Estimates for ideal, clean interfaces

surrogate r2SCAN+rVV10 gives I4/mcm Nb5Ge3(110) grown on Pm-3m YAg(110) a work of separation of 2.81 J/m².
surrogate r2SCAN+rVV10 gives P-3m1 AgScSe2(10-12) grown on R-3m CaUO4(01-12) a work of separation of 0.8 J/m².